SrTeO3 in P21/c, (120) slab by ML-r2SCAN+rVV10 -> surface energy σ 0.53 J/m²
Mn5Mg3 in Cmmm, Mn hopping between interstitial positions, path: the easiest by ML-r2SCAN on a learned potential's paths -> migration energy barrier 0.41 eV
junction between NaSbO3 and PbHfO3, pseudomorphic on KTa0.25Nb0.75O3(001) by an ML model of a dielectric-dependent hybrid+SOC (remark: this method failed a lab check) -> valence band step from PbHfO3 to NaSbO3 -1.35 eV
TiAl(101) on CaSnO3(001) (orthorhombic perovskite structure) by ML-r2SCAN+rVV10 (remark: this method failed a lab check) -> work of separation 3.46 J/m²
cubic InSb(100)/tetragonal CdZnTe2(100) [zincblende (110)] interface by ML-r2SCAN+rVV10 with HSE06 band edges -> valence band step from CdZnTe2 to InSb 0.59 eV
AgGaSnS4 in I-4 by ML-r2SCANh -> high-frequency dielectric constant 5.56
Zr2Fe3Cu in R-3m, (20-25) slab by ML-r2SCAN -> vacuum work function 3.71 eV
glassy In–Ge–Se (12 at.% In, 58 at.% Ge and 30 at.% Se) by ML-r2SCAN (remark: a learned potential made the glass) -> static dielectric constant 24.8